SrF2(111) on Ba4As2O(001), lattice match 2 by ML-r²SCAN+rVV10 with HSE06 band edges => valence offset (film less substrate) -6.24 eV
tetragonal BeBi2O4 (P4_2/mbc) by ML-r2SCAN meta-GGA => mean linear thermal expansion at 300 K 8.8 ppm/K
amorphous tantalum titanium lanthanum oxide (Ti/(Ta+Ti+La) = 0.32, La/(Ta+Ti+La) = 0.13) by ML-r²SCAN+rVV10 (remark: a learned potential made the glass) => density 6.57 g/cm³
Xe(111) grown on Na2O(111) by ML-r²SCAN+rVV10 (remark: this method failed a lab check) => work of separation 0.12 J/m²